Estimates from a network trained on simulations (not calculations)

- junction between PbSn<sub>x</sub>Ti<sub>1−x</sub>O<sub>3</sub> (x = 0.5) and AgNbO<sub>3</sub> on CaTiO<sub>3</sub>(001): an ML model of a dielectric-dependent hybrid with spin–orbit coupling (remark: this method failed a lab check) ΔE<sub>v</sub> (first layer relative to the second layer) -0.1 eV
- junction between β-Al<sub>0.75</sub>In<sub>0.5</sub>Ga<sub>0.75</sub>O<sub>3</sub> and β-(Al<sub>x</sub>Ga<sub>1−x</sub>)<sub>2</sub>O<sub>3</sub> (x = 0.625) on β-Al<sub>1.25</sub>In<sub>0.5</sub>Ga<sub>0.25</sub>O<sub>3</sub>(−201): an ML model of a dielectric-dependent hybrid with spin–orbit coupling (remark: this method failed a lab check) ΔE<sub>v</sub> (first layer relative to the second layer) 0.5 eV